the BP (110)–Y3Ge5 interface was studied in ML-DFT-r2SCAN, where its interfacial energy equals 0.85 J m-2.

Within ML-DFT-r2SCAN, the H-terminated diamond (100)–ZrNi2Si2 interface is found to have an interfacial energy of 2.18 J m-2.

Within ML-DFT-r2SCAN, the AlP (110)–ErSb interface is found to have an interfacial energy of 0.73 J m-2.

Within ML-DFT-r2SCAN, the H-terminated diamond (110)–Mo2C interface is found to have an interfacial energy of 2.13 J m-2.

Within ML-DFT-r2SCAN, the InAs (110)–NiZn interface is found to have an interfacial energy of 0.92 J m-2.

Within ML-DFT-r2SCAN, the ZnSe (001)–Sb interface is found to have an interfacial energy of 0.67 J m-2.

the AlP (001)–ErAs interface was studied in ML-DFT-r2SCAN, where its interfacial energy equals 0.93 J m-2.

the β-Ga2O3 (-201)–TiNi interface was studied in ML-DFT-r2SCAN, where its interfacial energy equals -3.53 J m-2.

the CdSe (10-10)–InBi interface was studied in ML-DFT-r2SCAN, where its interfacial energy equals 0.17 J m-2.

Within ML-DFT-r2SCAN, the InP (110)–Ru2B3 interface is found to have an interfacial energy of 1.17 J m-2.

Within ML-DFT-r2SCAN, the Si (110)–HfNi2Ga interface is found to have an interfacial energy of 0.26 J m-2.

Within ML-DFT-r2SCAN, the Si (110)–YAg interface is found to have an interfacial energy of -0.25 J m-2.

the GaAs (110)–YGe interface was studied in ML-DFT-r2SCAN, where its interfacial energy equals -0.49 J m-2.

Within ML-DFT-r2SCAN, the 4H-SiC (0001)–Ta2Co interface is found to have an interfacial energy of 1.73 J m-2.

the Si (111)–W5Si3 interface, with segregated Bi was studied in ML-DFT-r2SCAN, where its interfacial energy equals 1.57 J m-2.

Within ML-DFT-r2SCAN, the F-terminated diamond (100)–Zr3Au interface is found to have an interfacial energy of -2.30 J m-2.

Within ML-DFT-r2SCAN, the Si (100)–Pd3Sn interface, with segregated Al is found to have an interfacial energy of 0.00 J m-2.

the InAlP2 (110)–WC interface was studied in ML-DFT-r2SCAN, where its interfacial energy equals 2.42 J m-2.

Within ML-DFT-r2SCAN, the AlN (0001)–TiIr3 interface is found to have an interfacial energy of 2.18 J m-2.

the Ga2AsSb (001)–TiAl interface was studied in ML-DFT-r2SCAN, where its interfacial energy equals 0.47 J m-2.

TiGe2 on AlGaN2(0001) was studied in ML-DFT-r2SCAN, where its interfacial energy equals 1.07 J m-2.

Within ML-DFT-r2SCAN, Ti2N on ZnO(0001) is found to have an interfacial energy of -2.80 J m-2.

Within ML-DFT-r2SCAN, the InGaP2 (110)–FeB4 interface is found to have an interfacial energy of 1.66 J m-2.

Within ML-DFT-r2SCAN, VH2 on Ga2AsSb(001) is found to have an interfacial energy of 1.15 J m-2.

Within ML-DFT-r2SCAN, the diamond (111)–ZrC interface is found to have an interfacial energy of 3.56 J m-2.

VP4 on Si(110) was studied in ML-DFT-r2SCAN, where its interfacial energy equals 1.04 J m-2.

Within ML-DFT-r2SCAN, the AlN (10-10)–Er3Si5 interface is found to have an interfacial energy of 1.33 J m-2.

YCu5 on H-terminated diamond(001) was studied in ML-DFT-r2SCAN, where its interfacial energy equals 1.49 J m-2.

Within ML-DFT-r2SCAN, the Ge (100)–TaIr interface is found to have an interfacial energy of 1.12 J m-2.

Within ML-DFT-r2SCAN, the Ge (111)–La3Sn7 interface is found to have an interfacial energy of 0.08 J m-2.

Within ML-DFT-r2SCAN, the CdZnTe2 (110)–IrSn2 interface is found to have an interfacial energy of 0.84 J m-2.

the InGaP2 (110)–YGa2 interface was studied in ML-DFT-r2SCAN, where its interfacial energy equals 0.20 J m-2.